Estimates from a network trained on simulations.

With ML-r2SCAN with HSE06's shift, we obtain for amorphous Te11Ge14Se75 (remark: a learned potential made the glass; this method failed a lab check) a predicted Tauc gap of 1.42 eV.

With ML-r2SCAN with HSE06's shift, we obtain for non-crystalline Ga8Nb35Se57 (remark: a learned potential made the glass; this method failed a lab check) a predicted Tauc gap of 1.88 eV.

Calculations on non-crystalline HfO2-Y2O3-Al2O3 (17.5 mol% Y2O3 and 7.5 mol% Al2O3, balance HfO2) with ML-r2SCAN with HSE06's shift (remark: a learned potential made the glass; this method failed a lab check) yield a predicted Tauc gap of 5.56 eV.

With ML-r2SCAN with HSE06's shift, we obtain for non-crystalline Si0.58Zr0.42OxNy (N/(N+O) = 0.47) (remark: a learned potential made the glass; this method failed a lab check) a predicted Tauc gap of 3.65 eV.

Calculations on non-crystalline HfO2-La2O3-ZrO2 (18.3 mol% La2O3 and 15.4 mol% ZrO2, balance HfO2) with ML-r2SCAN with HSE06's shift (remark: a learned potential made the glass; this method failed a lab check) yield a predicted Tauc gap of 5.39 eV.

With ML-r2SCAN with HSE06's shift, we obtain for amorphous Al65P19In16 oxide (remark: a learned potential made the glass; this method failed a lab check) a predicted Tauc gap of 4.60 eV.

With ML-r2SCAN with HSE06's shift, we obtain for non-crystalline Ta2O5-Al2O3-TiO2 (39.8 mol% Al2O3 and 14.8 mol% TiO2, balance Ta2O5) (remark: a learned potential made the glass; this method failed a lab check) a predicted Tauc gap of 4.58 eV.

Calculations on non-crystalline Si0.76Ba0.24OxNy (N/(N+O) = 0.49) with ML-r2SCAN with HSE06's shift (remark: a learned potential made the glass; this method failed a lab check) yield a predicted Tauc gap of 4.66 eV.